Surrogate-model predictions

Formula	Symmetry	Case	Functional	Remark	Result
cubic InP	F$\bar{4}$3m, No. 216	gallium replacing phosphorus neighboring cadmium replacing indium	ML-estimated hybrid DFT (HSE06)	shallow levels aren't counted	transition level below conduction band (+1/0) 0.92 eV
monoclinic HfO$_{2}$	P2$_{1}$/c, No. 14	selenium replacing oxygen neighboring nitrogen replacing oxygen	ML-hybrid DFT (HSE06)	shallow levels aren't counted	transition level below conduction band (+5/+3) 4.52 eV
3C-SiC	F$\bar{4}$3m, No. 216	iodine replacing carbon neighboring fluorine replacing silicon	surrogate hybrid DFT (HSE06)	shallow levels aren't counted	transition level below conduction band (+3/+2) 1.85 eV
α-Al2O3	R-3c	Se on O's site next to interstitial Cu	ML-hybrid DFT (HSE06)	shallow levels aren't counted	transition level below conduction band (+2/+1) 5.27 eV
monoclinic Ga$_{2}$O$_{3}$	-	tantalum replacing gallium neighboring chlorine replacing oxygen	estimated hybrid DFT (HSE06)	shallow levels aren't counted	transition level below conduction band (+3/+2) 1.32 eV
2H-AlN	-	manganese interstitial neighboring sulfur replacing nitrogen	ML-estimated hybrid DFT (HSE06)	shallow levels aren't counted	transition level below conduction band (+3/+2) 4.29 eV
wurtzite GaN	-	gallium divacancy	ML-hybrid DFT (HSE06)	shallow levels aren't counted	transition level below conduction band (-2/-3) 0.7 eV